Estimates, from a fitted model

Columns: ML-estimated band gap [eV]; ML-estimated formation enthalpy [eV/at.]; ML-estimated volume per atom [Å³]; ML-estimated modulus of compression [GPa]
Rb0.16Cs2.84Sb: 1.38 -0.55 47.8 13
CoV0.95P0.05As2O7 (P21/c): 2.18 -1.7 12.58 71
Cs2Ge2Se5: 2.11 -0.8 34.2 13
Gd2O5S2Zr2 (I4/mmm, no. 139): 3.18 -3.4 16.11 130
Cd0.27Ca0.73O: 4.23 -2.8 13.57 120
Ag2BaNb2S11: 1.67 -0.8 22.9 32
ClDy21K6S34 (C2/m, no. 12): 2.40 -2.3 25.2 55
NaV0.3Sb0.7O3: 3.04 -2.0 13.01 67